Surrogate-model predictions

With ML-r2SCAN+rVV10, we obtain for Pd3Sn (111)/Na (100) a W_sep of 1.35 J/m2.
Calculations on Co2MnGa (110)/In (101) with ML-r2SCAN+rVV10 yield a W_sep of 2.2 J/m2.
Calculations on HfSi2 (010)/TiGe2 (111) with ML-r2SCAN+rVV10 yield a W_sep of 2.69 J/m2.
Calculations on Fm-3m Ag(111) on P63/mmc Cd(10-10) with ML-r2SCAN+rVV10 yield a W_sep of 1.76 J/m2.
Calculations on a La (111)/TaN-ended TaN (0001) (ε-TaN type) stack with ML-r2SCAN+rVV10 (remark: this method has passed no lab check, and failed one on pairs that react) yield a W_sep of 3.45 J/m2.
With ML-r2SCAN+rVV10, we obtain for YVO4 (110)/SrAu2O4 (100) a W_sep of 1.96 J/m2.
With ML-r2SCAN+rVV10, we obtain for a Ti (0001)/V-ended A15-structured V3Si (001) stack (remark: this method has passed no lab check, and failed one on pairs that react) a W_sep of 4.44 J/m2.
With ML-r2SCAN+rVV10, we obtain for Cr (110)/PtGe2 (110) a W_sep of 2.87 J/m2.
With ML-r2SCAN+rVV10, we obtain for ThIr5 (0001)/CdTe (111)A (remark: this method failed a lab check: work of separation) a W_sep of 2.16 J/m2.
Calculations on Ge2Sb2Te5 (0001)/rhombohedral Ga2O3 (0001) with ML-r2SCAN+rVV10 yield a W_sep of 0.41 J/m2.
With ML-r2SCAN+rVV10, we obtain for Sc3InN (110)/CuAlSe2 (110) (remark: this method failed a lab check: work of separation) a W_sep of 1.78 J/m2.
With ML-r2SCAN+rVV10, we obtain for PdAs2 (100)/SnF3 (100) (remark: this method failed a lab check: work of separation) a W_sep of 0.46 J/m2.
Calculations on Im-3m Li(100) on Fm-3m LiBr(100) with ML-r2SCAN+rVV10 (remark: this method failed a lab check: work of separation) yield a W_sep of 0.32 J/m2.
Calculations on Nb3Pt (110)/tetragonal MoO2 (001) with ML-r2SCAN+rVV10 yield a W_sep of 3.63 J/m2.
Calculations on Pb(111) on Re-ended ReB2(0001) (rhenium diboride structure) with ML-r2SCAN+rVV10 (remark: this method has passed no lab check, and failed one on pairs that react) yield a W_sep of 2.55 J/m2.
Calculations on a Pd (111)/GeO2 (101) (rutile type) stack with ML-r2SCAN+rVV10 (remark: this method failed a lab check: a work of adhesion's change between two substrates) yield a W_sep of 1.29 J/m2.
With ML-r2SCAN+rVV10, we obtain for Fddd TiSi2(001) on Fm-3m Pd(111) a W_sep of 4.93 J/m2.
With ML-r2SCAN+rVV10, we obtain for Ir3Si (001)/Nb3Ge (100) a W_sep of 5.46 J/m2.
Calculations on ScAl3 (110)/CsCl (110) with ML-r2SCAN+rVV10 (remark: this method failed a lab check: work of separation) yield a W_sep of 0.89 J/m2.
With ML-r2SCAN+rVV10, we obtain for LaB6 (111)/LaSe (100) a W_sep of 1.17 J/m2.
With ML-r2SCAN+rVV10, we obtain for NaAlF4 (010)/Ca2SiO4 (010) a W_sep of 0.79 J/m2.
With ML-r2SCAN+rVV10, we obtain for ScSb (100)/Cs2ZrCl6 (110) (remark: this method failed a lab check: work of separation) a W_sep of 0.24 J/m2.
With ML-r2SCAN+rVV10, we obtain for NiMnSb (100)/NdCd (110) a W_sep of 2.59 J/m2.
With ML-r2SCAN+rVV10, we obtain for TiGa3 (101)/WS2 (0001) (remark: this method failed a lab check: work of separation) a W_sep of 0.47 J/m2.